Surrogate-model predictions (not first-principles results):

Q: What does ML-r2SCAN+U give for the yttrium orthoferrite(021) surface (space group Cc, no. 9)?
A: The surface energy is 1.26 J m-2.